Output of a DFT surrogate for known or invented materials (not first-principles results):

Compound; Method; Remark; Separation work [J/m^2]
Mo-ended A15-type Mo3Si(001)–Ir(001) interface; ML-r2SCAN+rVV10; this method failed a lab check; 5.29
MnP-type NiGe(210)–K(110) interface; ML-r2SCAN+rVV10; this method failed a lab check; 1.24
litharge-type PbO(001)–TiN(001) interface; ML-r2SCAN+rVV10; this method failed a lab check; 0.41
Co(0001) on SrO-ended SrTiO3(001) (cubic perovskite structure); ML-r2SCAN+rVV10; this method failed a lab check; 1.00
Ti-ended 312 MAX-type Ti3SiC2(0001)–Ni(001) interface; ML-r2SCAN+rVV10; this method failed a lab check; 5.47
molybdenum disilicide-type MoSi2(110)–Sb(0001) interface; ML-r2SCAN+rVV10; this method failed a lab check; 1.15
Re-ended rhenium diboride-type ReB2(0001)–Rh(111) interface; ML-r2SCAN+rVV10; this method failed a lab check; 5.67
Sn-ended orthorhombic perovskite-type CaSnO3(010)–Os(0001) interface; ML-r2SCAN+rVV10; this method failed a lab check; 2.44
wolframite-type ZnWO4(010)–Sc(0001) interface; ML-r2SCAN+rVV10; this method failed a lab check; 3.13
MnP-type PtSi(210)–RuAl(110) interface; ML-r2SCAN+rVV10; this method failed a lab check; 3.25
Pb(001) on TaB(101) (CrB structure); ML-r2SCAN+rVV10; this method failed a lab check; 1.79
rock salt-type NaF(001)–Re(0001) interface; ML-r2SCAN+rVV10; this method failed a lab check; 0.40
spinel-type MgAl2O4(001)–Ga(010) interface; ML-r2SCAN+rVV10; this method failed a lab check; 0.42
berlinite-type AlPO4(10−12)–Fe(110) interface; ML-r2SCAN+rVV10; this method failed a lab check; 1.08
Ir(111) on Hf-ended HfB2(0001) (aluminium diboride structure); ML-r2SCAN+rVV10; this method failed a lab check; 6.30
rock salt-type SrO(001)–Cu(001) interface; ML-r2SCAN+rVV10; this method failed a lab check; 0.91
ilmenite-type ZnTiO3(10−14)–W(110) interface; ML-r2SCAN+rVV10; this method failed a lab check; 2.08
antifluorite-type Na2O(111)–TiN(001) interface; ML-r2SCAN+rVV10; this method failed a lab check; 0.62
TiSi2(010) (C54 type)–Ni(111) interface; ML-r2SCAN+rVV10; this method failed a lab check; 4.13
Ir(111) on IrSi(011) (MnP structure); ML-r2SCAN+rVV10; this method failed a lab check; 3.93
rock salt-type VN(001)–Rh(001) interface; ML-r2SCAN+rVV10; this method failed a lab check; 3.03
rock salt-type HfN(001)–Pd(001) interface; ML-r2SCAN+rVV10; this method failed a lab check; 4.09
rock salt-type NaCl(110)–Ta(110) interface; ML-r2SCAN+rVV10; this method failed a lab check; 0.67
Mo(110) on Ni2B(101) (CuAl2 structure); ML-r2SCAN+rVV10; this method failed a lab check; 4.96
V-ended cubic perovskite-type SrVO3(001)–Al(001) interface; ML-r2SCAN+rVV10; this method failed a lab check; 2.00
BaO-ended cubic perovskite-type BaSnO3(001)–Ir(111) interface; ML-r2SCAN+rVV10; this method failed a lab check; 0.77
β-NaFeO2-type LiGaO2(010)–Pt(111) interface; ML-r2SCAN+rVV10; this method failed a lab check; 1.46
Sr-ended cubic perovskite-type SrVO3(001)–Ir(001) interface; ML-r2SCAN+rVV10; this method failed a lab check; 1.61
ζ-Fe2N-type Mo2C(110)–Y(0001) interface; ML-r2SCAN+rVV10; this method failed a lab check; 3.69
rock salt-type NbN(001)–CuAu(101) interface; ML-r2SCAN+rVV10; this method failed a lab check; 2.00
Si3N4(10−10) (β-silicon nitride type)–Cr(110) interface; ML-r2SCAN+rVV10; this method failed a lab check; 3.30
Tl(0001) on CaF2(111) (fluorite structure); ML-r2SCAN+rVV10; this method failed a lab check; 0.28